Estimates, from a fitted model

Columns: ML-estimated characteristic Debye temperature [K]; ML-estimated energy of formation [eV/atom]; ML-estimated thermal conductivity λ [W/(m K)]; ML-estimated highest phonon frequency [cm⁻¹]; ML-estimated mean atomic volume [Å³/atom]
TbCdSi (terbium cadmium silicide): 316 -0.60 4.22 304 21.5
SrPdBi2: 175 -0.68 12.9 148 27.6
Cs0.99K0.01 intermetallic: 39.9 -0.09 23.7 140 111.6
NaCo3Ru4O12 (sodium cobalt ruthenium oxide): 512 -1.3 4.31 686 10.24
Ti0.35Nb0.65Se2: 225 -1.0 2.73 316 21.5
LuNi0.68Co0.0939Si3.0361: 449 -0.60 18.6 412 16.00
CAlRh4: 332 -0.37 14.4 560 12.59
Co2Mg3TbBa2Si6: 377 -0.51 5.9 419 20.3
Gd3Al5Se12 (gadolinium aluminum selenide): 245 -1.5 1.19 381 24.8
Hf2PC: 439 -1.3 26.5 566 14.96
La2CoGe2 (lanthanum cobalt germanide): 269 -0.77 1.66 241 23.0
AlNi4As2 (aluminum nickel arsenide): 352 -0.46 12.7 364 13.05
HfCoSi (hafnium cobalt silicide): 386 -0.9 6.3 415 14.48
EuFe2 intermetallic: 248 0.00 10.0 240 17.47
RbYO2 (rubidium yttrium oxide): 400 -3.0 4.14 472 16.95
LaCu2P2: 344 -0.8 11.6 320 17.42